Calculated results with some random noise added

| Formula | Space group | System | Functional | Remark | Result |
|---|---|---|---|---|---|
| crystalline InGaZnO4, with Ga and Zn ordered in rows | - | +4 state of W(i) | approximate r2SCAN | In r2SCAN a form with the displaced host atom further from the guest, or the host further rearranged, lies up to 0.8 eV below the lowest compact form | rate-limiting migration barrier (along [0 1 0]) 0.81 eV |
| bixbyite Y2O3 | - | Si occupying one Y site adjacent to an empty O lattice site | approximate HSE06 | - | E(+2/+1) − E_VBM 4.35 eV |
| GeO2 | - | La_Ge-V_Ge pair in the -5 charge state, rutile | approximate HSE06 | - | diffusion barrier (along [0 0 1]) 2.72 eV |
| wurtzite GaN | - | Sn at a Ga site beside Cd in place of one Ga atom | approximate HSE06 | - | Fermi-level-dependent binding energy at the conduction band's bottom 0.51 eV |
| CdTe | F-43m | interstitially diffusing S with charge 0, zinc-blende | approximate HSE06 | The final single points moved r2SCAN's barrier by +0.14 eV, so it depends on the k-points, or on which electronic state a run finds | migration barrier (in all three dimensions) 0.15 eV |
| C | Fd-3m | mobile interstitial Ag, q = 0, diamond-cubic, unpaired electrons: 3 | approximate HSE06 | If the spin changes on the way, to 1 unpaired electrons, the barrier in r2SCAN could be as low as 4.51 eV; If the spin changes on the way, to 1 unpaired electrons, the barrier in HSE06 could be as low as 4.36 eV | rate-limiting migration barrier (in all three dimensions) 6.18 eV |
| alpha-Al2O3 | R-3c | substitutional Ga on the Al site and a single Hf atom replacing Al side by side | approximate HSE06 | some electrons of Ga_Al–Hf_Al(-3) may be the host's own | transition level above valence band (-1/-3) 8.09 eV |
| rutile SnO2 | - | -4 state of Ge on Sn moving with a neighbouring V_Sn | approximate r2SCAN | r2SCAN's barrier changed by -0.31 eV from the smaller supercell to the larger, so it may not be converged in the cell's size | activation energy for migration (in all three dimensions) 2.26 eV |
| β-Ga2O3 | C2/m | Hf at a Ga site next to the O vacancy | approximate HSE06 | - | binding energy evaluated at the conduction band's bottom -0.8 eV |
| alpha-quartz SiO2 | P3221 | P_Si-F_i pair | approximate HSE06 | P_Si–F_i(0) is lower with its parts further apart; F_i can rearrange into a lower defect | complex binding energy for total charge 0 1.1 eV |
| m-HfO2 | - | Ba on Hf's site next to Sn on Hf's site | approximate HSE06 | - | binding energy associated with Ba_Hf(-1) + Sn_Hf(0) → Ba_Hf–Sn_Hf(-1) 0.25 eV |
| Si-I | - | Sn_Si-Si_i pair | approximate HSE06 | - | ε(0/-1) above the valence band maximum 1.37 eV |
| 3C-SiC | - | Al_int, q = +3 | approximate r2SCAN | - | diffusion barrier (in all three dimensions) 3.19 eV |
| bixbyite In2O3 | Ia-3 | vacancy left by a missing In atom adjacent to Mg at a site normally held by In | approximate HSE06 | - | 0/-1 level relative to the VBM 1.72 eV |
| YOF | - | interstitial Sn with charge +4, rhombohedral | approximate r2SCAN | The r2SCAN search in the smaller supercell gave a path whose top lies 0.7 eV above this path's highest saddle in that same cell; In r2SCAN a form with the displaced host atom further from the guest, or the host further rearranged, lies up to 0.1 eV below the lowest compact form; In r2SCAN the search met a form with two or more host atoms on other elements' sites, 3.7 eV under the path's top; The r2SCAN search in 96 sites also met a path whose top is at only about 2.3 eV; The lowest form's or the saddle's largest moves, in the smaller cell and then in HSE06, add up to over 0.8 Å, so HSE06's value is less sure | rate-limiting migration barrier (within the (0 0 1) plane) 2.94 eV |
| wurtzite AlN | P63mc | one Y atom in place of a host Al atom and a single Y atom replacing Al side by side | approximate HSE06 | - | binding energy associated with Y_Al(0) + Y_Al(0) → Y_Al–Y_Al(0) -0.21 eV |
| Hf0.5Zr0.5O2 in hafnia's polar orthorhombic form, with Hf and Zr in alternate (001) planes | - | first-neighbour pair formed by Al substituting for Zr and an interstitial H atom | approximate HSE06 | - | pair binding energy (Al_Zr(0) + H_i(+1) → Al_Zr–H_i(+1)) -0.06 eV |
| hexagonal La2O3 | P-3m1 | Si atom occupying a La site next to an O atom at an interstitial site | approximate HSE06 | - | energy gain upon Si_La(+1) + O_i(+1) → Si_La–O_i(+2) 0.15 eV |
| C54 TiSi2 | - | vacancy-mediated Re_Ti (V_Ti partner) | approximate r2SCAN | In r2SCAN the search met a form with two or more host atoms on other elements' sites, 1.6 eV under the path's top | migration enthalpy (in all three dimensions) 4.97 eV |
| zinc-blende InP | - | Ga atom at an interstitial site with charge +3 | approximate HSE06 | - | diffusion barrier (in all three dimensions) 1.01 eV |
| rock-salt MgO | - | F_O-V_Mg pair | approximate HSE06 | - | binding energy of the complex formed via F_O(+1) + v_Mg(-2) → F_O–v_Mg(-1) 1.27 eV |
| diamond-cubic Ge | - | 1NN complex of B on the Ge sublattice with the C_Ge substitutional defect | approximate HSE06 | - | binding energy (positive if they attract) (between neutral defects) -0.08 eV |
| cuprite Cu2O | - | Cl_O-Na_Cu complex | approximate HSE06 | - | stabilization energy of the pair in Cl_O(+1) + Na_Cu(0) → Cl_O–Na_Cu(+1) 0.33 eV |
| cubic BN | - | +1 state of the interstitial Br atom | approximate r2SCAN | - | migration energy (in all three dimensions) 6.18 eV |